- a-ZrO₂ with a N₃Rh overlayer: ML-r²SCAN (remark: a learned potential made the glass; this method failed a lab check) gate electrode EWF 4.26 eV
- InRe on amorphous Al2O3: ML-r²SCAN (remark: a learned potential made the glass; this method failed a lab check) gate electrode EWF 4.11 eV
- a-Al₂O₃ with a largely disordered Hf₃Cu overlayer, with 4.5 interfacial O atoms per nm²: ML-r²SCAN (remark: a learned potential made the glass; this method failed a lab check) gate electrode EWF 3.64 eV
- CoMg on amorphous ZrO2: ML-r²SCAN (remark: a learned potential made the glass; this method failed a lab check) gate electrode EWF 3.52 eV
- a-HfO₂ with an Ir₃Lu overlayer: ML-r²SCAN (remark: a learned potential made the glass; this method failed a lab check) gate electrode EWF 4.04 eV
- largely disordered SrZr on amorphous Al2O3 with 7 O/nm² between them: ML-r²SCAN (remark: a learned potential made the glass; this method failed a lab check) gate electrode EWF 3.05 eV
- a-HfO₂ with a crystalline Mo₃WN₄ overlayer, with 7 interfacial O atoms per nm²: ML-r²SCAN (remark: a learned potential made the glass; this method failed a lab check) gate electrode EWF 5.35 eV
- crystalline AgNi on amorphous HfO2: ML-r²SCAN (remark: a learned potential made the glass; this method failed a lab check) gate electrode EWF 4.41 eV
- a-ZrO₂ with a TiMn overlayer: ML-r²SCAN (remark: a learned potential made the glass; this method failed a lab check) gate electrode EWF 3.78 eV
- a-Al₂O₃ with a BeNb overlayer: ML-r²SCAN (remark: a learned potential made the glass; this method failed a lab check) gate electrode EWF 3.81 eV
- a-Al₂O₃ with a crystalline Sc overlayer: ML-r²SCAN (remark: a learned potential made the glass; this method failed a lab check) gate electrode EWF 3.35 eV
- a-ZrO₂ with a largely disordered CaMo overlayer: ML-r²SCAN (remark: a learned potential made the glass; this method failed a lab check) gate electrode EWF 3.53 eV
- crystalline Ta3TiN4 on amorphous SiO2: ML-r²SCAN (remark: a learned potential made the glass; this method failed a lab check) gate electrode EWF 4.97 eV
- a-ZrO₂ with a Ti₃Si overlayer: ML-r²SCAN (remark: a learned potential made the glass; this method failed a lab check) gate electrode EWF 3.78 eV
- a-Al₂O₃ with a PtTi overlayer, with 4.5 interfacial O atoms per nm²: ML-r²SCAN (remark: a learned potential made the glass; this method failed a lab check) gate electrode EWF 4.46 eV
- a-HfO₂ with a CaLa overlayer: ML-r²SCAN (remark: a learned potential made the glass; this method failed a lab check) gate electrode EWF 3.24 eV
- a-ZrO₂ with a crystalline Ti₃Ir overlayer, with 7 interfacial O atoms per nm²: ML-r²SCAN (remark: a learned potential made the glass; this method failed a lab check) gate electrode EWF 3.70 eV
- Lu3Ge on amorphous SiO2: ML-r²SCAN (remark: a learned potential made the glass; this method failed a lab check) gate electrode EWF 3.36 eV
- a-ZrO₂ with a largely disordered Ca₃V overlayer: ML-r²SCAN (remark: a learned potential made the glass; this method failed a lab check) gate electrode EWF 3.49 eV
- a-ZrO₂ with a Ba₃Ag overlayer: ML-r²SCAN (remark: a learned potential made the glass; this method failed a lab check) gate electrode EWF 3.54 eV
- WLu on amorphous HfO2: ML-r²SCAN (remark: a learned potential made the glass; this method failed a lab check) gate electrode EWF 3.33 eV
- a-ZrO₂ with a crystalline ZrC overlayer: ML-r²SCAN (remark: a learned potential made the glass; this method failed a lab check) gate electrode EWF 4.39 eV
- a-ZrO₂ with a largely disordered AlCa overlayer, with 2 interfacial O atoms per nm²: ML-r²SCAN (remark: a learned potential made the glass; this method failed a lab check) gate electrode EWF 3.50 eV
- a-Al₂O₃ with a crystalline Ta₃Pt overlayer: ML-r²SCAN (remark: a learned potential made the glass; this method failed a lab check) gate electrode EWF 4.16 eV
- a-ZrO₂ with a Ba₃Ag overlayer, with 4.5 interfacial O atoms per nm²: ML-r²SCAN (remark: a learned potential made the glass; this method failed a lab check) gate electrode EWF 3.50 eV
- a-HfO₂ with a crystalline Mo₃VN₄ overlayer, with 7 interfacial O atoms per nm²: ML-r²SCAN (remark: a learned potential made the glass; this method failed a lab check) gate electrode EWF 5.42 eV
- a-HfSiO₄ with a RuSc overlayer: ML-r²SCAN (remark: a learned potential made the glass; this method failed a lab check) gate electrode EWF 3.84 eV
- a-SiO₂ with a W₃Al overlayer: ML-r²SCAN (remark: a learned potential made the glass; this method failed a lab check) gate electrode EWF 4.09 eV
- Tc3W on amorphous HfSiO4: ML-r²SCAN (remark: a learned potential made the glass; this method failed a lab check) gate electrode EWF 4.30 eV
- a-Al₂O₃ with a TaHf overlayer: ML-r²SCAN (remark: a learned potential made the glass; this method failed a lab check) gate electrode EWF 3.70 eV
- a-HfO₂ with a NbV overlayer: ML-r²SCAN (remark: a learned potential made the glass; this method failed a lab check) gate electrode EWF 3.72 eV
- crystalline V on amorphous HfSiO4: ML-r²SCAN (remark: a learned potential made the glass; this method failed a lab check) gate electrode EWF 4.06 eV